| Crystal | Symmetry | Case | Method | Remark | Result |
|---|---|---|---|---|---|
| YSc₂CuGa₄ | R3̄m, no. 166 | - | ML-r²SCAN | - | bare plasma frequency ωpl 3.40 eV |
| P3̄m1 ZrSe₂(0001) on top of P4/nmm LaOF(001) | - | - | ML-r²SCAN+rVV10 | this method failed a lab check | W_sep 0.39 J/m^2 |
| C₁₃H₁₁ClAs₂OGe | P1̄, no. 2 | - | ML-r²SCAN+rVV10 | - | electron band mass 4.3 mₑ |
| amorphous 29Al₂O₃–42.6GeO₂–28.4SiO₂ (mol%) | - | - | ML-r²SCAN+rVV10 | a learned potential made the glass | ΔE_form -2.59 eV atom⁻¹ |
| amorphous Si0.9Nb0.1O2.05 on monolayer WSe2 | - | - | ML-r²SCAN with hybrid band edges | a learned potential made the glass; this method failed a lab check | conduction band offset (CBO, Si₀.₉Nb₀.₁O₂.₀₅ relative to WSe₂) 1.39 eV |
| CsAgTe | P4/nmm, no. 129 | Sb-for-Te substitution | ML-r²SCAN+rVV10 with HSE06 band edges | further charges may be stable | (0/-) thermodynamic transition level above the valence band edge 0.61 eV |
| Sr₅Ti₂N₆ | C2/c, no. 15 | - | ML-r²SCAN+rVV10 | - | bulk modulus 81 GPa |
| SrPtSb | Pmn21 | - | ML-r²SCAN | without LO-TO splitting | highest optical phonon frequency at Γ 185 1/cm |